These calculated values have been blurred a little, so none is exact

approximate HSE06 run on hexagonal BN, boron–nitrogen divacancy (VB–VN) (remark: the host may rearrange around v_B–v_N(+1)) finished: transition level below conduction band (+1/0) = 4.87 eV